ML-HSE06 with spin–orbit coupling gives the junction between In₀.₂₅Ga₀.₇₅As₀.₄₃₇₅P₀.₅₆₂₅ and In₀.₂₅Ga₀.₇₅As grown on GaAs(001) (remark: this method failed a lab check) a ΔE_v (first layer relative to the second layer) of -0.33 eV.
ML-r²SCAN+rVV10 with HSE06 band edges predicts that Nb(110) on SnO2-ended BaSnO3(001) (cubic perovskite structure) has a Schottky barrier to the conduction band of -0.67 eV.
ML-r²SCAN predicts that a dilute Ge solute in Hf in P63/mmc has a heat of solution ΔH_sol from the pure element of -0.63 eV.
ML-r²SCAN with HSE06 band edges predicts that the 6H-SiC(0001̄)–tantalum diboride interface (remark: this method failed a lab check) has a Schottky barrier to the conduction band of 0.18 eV.
ML-r²SCAN on a learned potential's paths predicts that Sr migration by the vacancy mechanism in SrTiO3 in C2/c (charge: 2, path: the easiest) has an activation barrier for hopping of 1.67 eV.
ML-r²SCAN gives Ca₃Pt₃Cu in Cmcm, orthorhombic a modulus of elasticity in shear of 34.0 GPa.
ML-r²SCAN+rVV10 with HSE06 band edges gives a tantalum(110) (Im3̄m)/CdZnTe₂(001) (P4̄m2) [zincblende (100)] stack (remark: this method failed a lab check) a Schottky barrier to the conduction band of 0.71 eV.
ML-HSE06 predicts that the (110) facet of CsBi₄F₁₃ in I4̄, tetragonal (from the bulk band edges) has an ionization potential (IP) of 8.33 eV.